Surrogate-model predictions

| compound | space group | case | functional | remark | result |
|---|---|---|---|---|---|
| bixbyite Y2O3 | - | interstitial O beside a Cl_O substitution | ML-estimated HSE06 | shallow levels aren't counted | depth of the +1/-1 level below the CBM 3.79 eV |
| silicon | - | interstitial silicon beside a carbon atom at an interstitial site | estimated HSE06 | shallow levels aren't counted | energy of the +1/0 transition below the conduction band bottom 0.57 eV |
| 4H-SiC | - | V_Si-Cr_i complex | ML-estimated HSE06 | shallow levels aren't counted | energy of the 0/-1 transition below the conduction band bottom 1.26 eV |
| monoclinic HfO2 | P21/c | N_O-V_O pair | ML-HSE06 | shallow levels aren't counted | +6/+4 transition level relative to the CBM (downward) 4.79 eV |